crystal, symmetry, method, estimated band gap [eV]
KSrInMoO6, P-1, ML-HSE06 hybrid DFT, 3.8
Co1 O6 Pb2 Te1, R-3, ML-HSE06 hybrid DFT, 3.3